Li2Pd2H5 (Cmce); ML-DFT-r2SCAN; P-wave velocity VP: 4.98 km s⁻¹
ZnMgAl2 (P4/mmm); ML-DFT-r2SCAN; P-wave velocity VP: 5.87 km s⁻¹
LuPr4N6 (Cmcm); ML-DFT-r2SCAN; P-wave velocity VP: 5.28 km s⁻¹
SrPt4In6 (I-42m); ML-DFT-r2SCAN; P-wave velocity VP: 3.93 km s⁻¹